Estimates for ideal, clean interfaces

Task: estimate the ML-estimated r2SCAN+rVV10 result for HfSiS(001) [P4/nmm] on a MgTe2(100) [Pa-3] substrate (remark: this method failed a lab check: work of separation).
Answer: ideal work of separation 0.33 J/m2

Q: What does ML-estimated r2SCAN+rVV10 give for ScPt3(100) [Pm-3m] on a Ni3Ge(100) [Pm-3m] substrate?
A: The ideal work of separation is 4.44 J/m2.